formula	method	remark	barrier height Φ_Bn [eV]
RhTe/SiGe(110)	ML-r2SCAN with HSE06 band edges	this method failed a lab check	0.74
Mo/6H-SiC(000-1)	ML-r2SCAN with HSE06 band edges	this method failed a lab check	1.11